Machine-learning estimates, not calculations

Q: What does estimated HSE06 hybrid DFT give for a B-on-Si substitution adjacent to a Nb-on-C substitution ($\mathrm{B_{Si}}$–$\mathrm{Nb_{C}}$) in 4H-silicon carbide?
A: The pairing energy (positive = bound) for ($\mathrm{B_{Si}}$–$\mathrm{Nb_{C}}$)′ formed from $\mathrm{B_{Si}}$′ + $\mathrm{Nb_{C}}^{×}$ is 1.42 eV.

Task: estimate the ML-HSE06 hybrid DFT result for a Ga-on-P substitution adjacent to a Mn-on-In substitution ($\mathrm{Ga_{P}}$–$\mathrm{Mn_{In}}$) in indium phosphide.
Answer: pairing energy (positive = bound) for p-type limit, E$_{F}$ = E$_{v}$ 0.94 eV

Q: What does ML-predicted HSE06 hybrid DFT give for S on O's site next to Ta on In's site in bixbyite In2O3 (Ia-3)?
A: The pairing energy (positive = bound) for ($\mathrm{S_{O}}$–$\mathrm{Ta_{In}}$)$^{••}$ formed from $\mathrm{S_{O}}^{×}$ + $\mathrm{Ta_{In}}^{••}$ is -0.17 eV.

Q: What does surrogate HSE06 hybrid DFT give for a La-on-Hf substitution adjacent to a Sc-on-Hf substitution ($\mathrm{La_{Hf}}$–$\mathrm{Sc_{Hf}}$) in HZO (Pc, No. 7) (an ordered alloy)?
A: The pairing energy (positive = bound) for ($\mathrm{La_{Hf}}$–$\mathrm{Sc_{Hf}}$)′′ formed from $\mathrm{La_{Hf}}$′ + $\mathrm{Sc_{Hf}}$′ is -0.12 eV.

Task: estimate the ML-estimated HSE06 hybrid DFT result for a Si-on-La substitution adjacent to an interstitial Cr atom ($\mathrm{Si_{La}}$–$\mathrm{Cr_{i}}$) in rhombohedral LAO (R$\bar{3}$c, No. 167).
Answer: pairing energy (positive = bound) for neutral pair from neutral constituents 2 eV

Task: estimate the ML-estimated HSE06 hybrid DFT result for a N-on-O substitution adjacent to an interstitial Be atom ($\mathrm{N_{O}}$–$\mathrm{Be_{i}}$) in hexagonal lanthana (P$\bar{3}$m1, No. 164).
Answer: pairing energy (positive = bound) for neutral pair from neutral constituents 1.69 eV

Task: estimate the surrogate HSE06 hybrid DFT result for a Cu-on-Ga substitution adjacent to a Ga vacancy defect ($\mathrm{Cu_{Ga}}$–$\mathrm{v_{Ga}}$) in monoclinic gallium(III) oxide.
Answer: pairing energy (positive = bound) for neutral pair from neutral constituents 1.02 eV

Q: What does ML-HSE06 hybrid DFT give for a Mg-on-In substitution adjacent to an O-on-As substitution ($\mathrm{Mg_{In}}$–$\mathrm{O_{As}}$) in CuAu-type GaInAs$_{2}$ (an ordered alloy)?
A: The pairing energy (positive = bound) for neutral pair from neutral constituents is 1.48 eV.

Q: What does ML-estimated HSE06 hybrid DFT give for a La substitutional adjacent to an interstitial Be atom ($\mathrm{La_{Si}}$–$\mathrm{Be_{i}}$) in silicon?
A: The pairing energy (positive = bound) for ($\mathrm{La_{Si}}$–$\mathrm{Be_{i}}$)$^{•}$ formed from $\mathrm{La_{Si}}^{×}$ + $\mathrm{Be_{i}}^{•}$ is 1.53 eV.

Q: What does ML-estimated HSE06 hybrid DFT give for interstitial Cu next to interstitial Hf in monoclinic HfO2 (P21/c)?
A: The pairing energy (positive = bound) for ($\mathrm{Cu_{i}}$–$\mathrm{Hf_{i}}$)$^{••••}$ formed from $\mathrm{Cu_{i}}^{•}$ + $\mathrm{Hf_{i}}^{•••}$ is -0.2 eV.

Task: estimate the ML-estimated HSE06 hybrid DFT result for a Ga-on-O substitution adjacent to a Si-on-Zr substitution ($\mathrm{Ga_{O}}$–$\mathrm{Si_{Zr}}$) in monoclinic zirconium dioxide (P2$_{1}$/c, No. 14).
Answer: pairing energy (positive = bound) for Fermi level at the host's own trapped hole's level 1.48 eV

Task: estimate the ML-predicted HSE06 hybrid DFT result for a Ca-on-Ga substitution adjacent to interstitial N ($\mathrm{Ca_{Ga}}$–$\mathrm{N_{i}}$) in gallium nitride.
Answer: pairing energy (positive = bound) for ($\mathrm{Ca_{Ga}}$–$\mathrm{N_{i}}$)$^{••}$ formed from $\mathrm{Ca_{Ga}}^{×}$ + $\mathrm{N_{i}}^{••}$ 1.92 eV

Task: estimate the ML-estimated HSE06 hybrid DFT result for a Li-on-Zn substitution adjacent to a N-on-Te substitution ($\mathrm{Li_{Zn}}$–$\mathrm{N_{Te}}$) in zinc telluride.
Answer: pairing energy (positive = bound) for ($\mathrm{Li_{Zn}}$–$\mathrm{N_{Te}}$)′ formed from $\mathrm{Li_{Zn}}$′ + $\mathrm{N_{Te}}$′ + h⁺ 0.05 eV

Q: What does surrogate HSE06 hybrid DFT give for a Ge substitutional adjacent to a Zn substitutional ($\mathrm{Ge_{C}}$–$\mathrm{Zn_{C}}$) in carbon (Fd$\bar{3}$m, No. 227)?
A: The pairing energy (positive = bound) for ($\mathrm{Ge_{C}}$–$\mathrm{Zn_{C}}$)$^{•}$ formed from $\mathrm{Ge_{C}}^{×}$ + $\mathrm{Zn_{C}}^{•}$ is 1.49 eV.

Task: estimate the surrogate HSE06 hybrid DFT result for an Al vacancy defect adjacent to an interstitial C atom ($\mathrm{v_{Al}}$–$\mathrm{C_{i}}$) in alpha-aluminum oxide (R$\bar{3}$c, No. 167).
Answer: pairing energy (positive = bound) for neutral pair from neutral constituents 8.74 eV

Q: What does ML-HSE06 hybrid DFT give for a C-on-P substitution adjacent to an interstitial Cu atom ($\mathrm{C_{P}}$–$\mathrm{Cu_{i}}$) in gallium phosphide?
A: The pairing energy (positive = bound) for neutral pair from neutral constituents is 2.8 eV.

Task: estimate the estimated HSE06 hybrid DFT result for Li on Ge's site next to Mn on Ge's site in alpha-quartz GeO2 (P3121).
Answer: pairing energy (positive = bound) for E$_{F}$ = E$_{v}$ + E$_{g}$/2 1.54 eV

Q: What does ML-HSE06 hybrid DFT give for Li on Ga's site next to interstitial Cu in zinc-blende GaAs (F-43m)?
A: The pairing energy (positive = bound) for ($\mathrm{Li_{Ga}}$–$\mathrm{Cu_{i}}$)′ formed from $\mathrm{Li_{Ga}}$′′ + $\mathrm{Cu_{i}}^{•}$ is 1.08 eV.

Q: What does estimated HSE06 hybrid DFT give for an As-on-Cd substitution adjacent to a Ca-on-Cd substitution ($\mathrm{As_{Cd}}$–$\mathrm{Ca_{Cd}}$) in cadmium telluride?
A: The pairing energy (positive = bound) for neutral pair from neutral constituents is 0.2 eV.

Task: estimate the ML-estimated HSE06 hybrid DFT result for a S-on-F substitution adjacent to a Ti-on-Ca substitution ($\mathrm{S_{F}}$–$\mathrm{Ti_{Ca}}$) in calcium fluoride (Fm$\bar{3}$m, No. 225).
Answer: pairing energy (positive = bound) for ($\mathrm{S_{F}}$–$\mathrm{Ti_{Ca}}$)$^{•••}$ formed from $\mathrm{S_{F}}^{•}$ + $\mathrm{Ti_{Ca}}^{••}$ 0.31 eV

Q: What does ML-predicted HSE06 hybrid DFT give for a Sb-on-Al substitution adjacent to an interstitial F atom ($\mathrm{Sb_{Al}}$–$\mathrm{F_{i}}$) in aluminum arsenide?
A: The pairing energy (positive = bound) for ($\mathrm{Sb_{Al}}$–$\mathrm{F_{i}}$)$^{×}$ formed from $\mathrm{Sb_{Al}}^{•}$ + $\mathrm{F_{i}}$′ is 0.64 eV.

Task: estimate the estimated HSE06 hybrid DFT result for a Ti-on-Si substitution adjacent to an interstitial Li atom ($\mathrm{Ti_{Si}}$–$\mathrm{Li_{i}}$) in β-silicon nitride.
Answer: pairing energy (positive = bound) for ($\mathrm{Ti_{Si}}$–$\mathrm{Li_{i}}$)$^{•}$ formed from $\mathrm{Ti_{Si}}^{×}$ + $\mathrm{Li_{i}}^{•}$ 0.18 eV

Task: estimate the ML-predicted HSE06 hybrid DFT result for a N-on-O substitution adjacent to a N-on-O substitution ($\mathrm{N_{O}}$–$\mathrm{N_{O}}$) in cubic yttria.
Answer: pairing energy (positive = bound) for E$_{F}$ = E$_{v}$ + E$_{g}$/2 0.34 eV

Task: estimate the ML-estimated HSE06 hybrid DFT result for an interstitial C atom adjacent to an interstitial F atom ($\mathrm{C_{i}}$–$\mathrm{F_{i}}$) in α-quartz silica.
Answer: pairing energy (positive = bound) for n-type limit, E$_{F}$ = E$_{c}$ -0.64 eV